Machine-learning estimates, not calculations

ML-r²SCAN+rVV10 run on ZrW₂(110) [Fd3̄m] with a ZrB₂(101̄1) [P6/mmm] overlayer finished: W_sep = 4.7 J/m²
ML-r²SCAN+rVV10 run on TiO(001) [C2/m] with a TaN(101̄0) [P6̄2m] overlayer finished: W_sep = 3.5 J/m²
ML-r²SCAN+rVV10 run on P63/mmc Co(0001) on Fd-3m PrPt2(111) finished: W_sep = 3.6 J/m²
ML-r²SCAN+rVV10 run on Im-3m Li(100) on P6/mmm ZrB2(11-20) finished: W_sep = 2.4 J/m²
ML-r²SCAN+rVV10 run on NbAs(101) [I4₁md] with a VNi₃(112) [I4/mmm] overlayer finished: W_sep = 3.7 J/m²
ML-r²SCAN+rVV10 run on Na(110) on WB(112) (α-MoB structure) (remark: this method has passed no lab check, and failed one on pairs that react) finished: W_sep = 1.5 J/m²
ML-r²SCAN+rVV10 run on SrTiO₃(100) [Pm3̄m] with a V(100) [Im3̄m] overlayer (remark: this method failed a lab check: work of separation) finished: W_sep = 2.8 J/m²
ML-r²SCAN+rVV10 run on R-3m Bi2Te2Se(0001) on P-3m1 Tm2O2S(01-11) finished: W_sep = 0.3 J/m²
ML-r²SCAN+rVV10 run on Fm-3m ThN(100) on Cmcm NaAlF4(010) (remark: this method failed a lab check: work of separation) finished: W_sep = 0.9 J/m²
ML-r²SCAN+rVV10 run on Sr₃P₂O₈(0001) [R3̄m] with a Cu₃Au(111) [Pm3̄m] overlayer (remark: this method failed a lab check: work of separation) finished: W_sep = 0.6 J/m²
ML-r²SCAN+rVV10 run on interface between TiAl(101) and W₅Si₃(101) (remark: this method has passed no lab check, and failed one on pairs that react) finished: W_sep = 4 J/m²
ML-r²SCAN+rVV10 run on Er(0001) [P6₃/mmc] with a Ni₂Si(001) [Pnma] overlayer finished: W_sep = 3.9 J/m²
ML-r²SCAN+rVV10 run on Zr(0001) [P6₃/mmc] with a NiGe(001) [Pnma] overlayer finished: W_sep = 4.2 J/m²
ML-r²SCAN+rVV10 run on Im-3m Li(110) on Fm-3m NdSe(100) finished: W_sep = 0.9 J/m²
ML-r²SCAN+rVV10 run on interface between Zn(0001) and MgGa₂O₄(001) (remark: this method failed a lab check: a work of adhesion's change between two substrates) finished: W_sep = 0.6 J/m²
ML-r²SCAN+rVV10 run on CuInSe₂(110) [I4̄2d] with a Co₂FeAl(100) [Fm3̄m] overlayer (remark: this method failed a lab check: work of separation) finished: W_sep = 2.1 J/m²
ML-r²SCAN+rVV10 run on AgMg(110) on TaSi2(10−11) (C40 structure) (remark: this method has passed no lab check, and failed one on pairs that react) finished: W_sep = 2.2 J/m²
ML-r²SCAN+rVV10 run on BaSe(100) [Fm3̄m] with a FePt(001) [P4/mmm] overlayer (remark: this method failed a lab check: work of separation) finished: W_sep = 1 J/m²
ML-r²SCAN+rVV10 run on Sr₂Ru₃O₁₀(100) [C2/m] with a Ni₂In₃(101̄0) [P3̄m1] overlayer finished: W_sep = 1.9 J/m²
ML-r²SCAN+rVV10 run on P63/mmc Tm(10-10) on Im-3m W(100) finished: W_sep = 3.9 J/m²
ML-r²SCAN+rVV10 run on AgCd₂GaS₄(100) [Pmn2₁] with a LaH₂(111) [Fm3̄m] overlayer (remark: this method failed a lab check: work of separation) finished: W_sep = 1.6 J/m²
ML-r²SCAN+rVV10 run on Nb₅Te₄(110) [I4/m] with a TiGa₃(101) [I4/mmm] overlayer finished: W_sep = 1.4 J/m²
ML-r²SCAN+rVV10 run on BaMg₂Sb₂(0001) [P3̄m1] with a CoGe(110) [C2/m] overlayer (remark: this method failed a lab check: work of separation) finished: W_sep = 1.6 J/m²
ML-r²SCAN+rVV10 run on Na₂Te(110) [Fm3̄m] with a LaCuOSe(100) [P4/nmm] overlayer finished: W_sep = 0.6 J/m²
ML-r²SCAN+rVV10 run on Ru(0001) [P6₃/mmc] with a Zr₅Al₃C(0001) [P6₃/mcm] overlayer finished: W_sep = 4.5 J/m²
ML-r²SCAN+rVV10 run on YB₆(110) [Pm3̄m] with a V₃S(110) [I4̄2m] overlayer finished: W_sep = 2.8 J/m²
ML-r²SCAN+rVV10 run on Ti₂GaN(0001) [P6₃/mmc] with a VIr₃(100) [Pm3̄m] overlayer finished: W_sep = 6.7 J/m²
ML-r²SCAN+rVV10 run on LaZn₅(0001) [P6/mmm] with a ScRh₃(111) [Pm3̄m] overlayer finished: W_sep = 3.7 J/m²
ML-r²SCAN+rVV10 run on ZrRu(111) [Pm3̄m] with a Pd(111) [Fm3̄m] overlayer finished: W_sep = 4.4 J/m²
ML-r²SCAN+rVV10 run on P4/mmm NbIr(100) on Pnma MoO3(100) (remark: this method failed a lab check: work of separation) finished: W_sep = 3.4 J/m²
ML-r²SCAN+rVV10 run on BaTiO₃(110) [P4mm] with a CdS(100) [F4̄3m] overlayer finished: W_sep = 0.8 J/m²
ML-r²SCAN+rVV10 run on FeRh(111) [Pm3̄m] with a W(110) [Im3̄m] overlayer finished: W_sep = 4.8 J/m²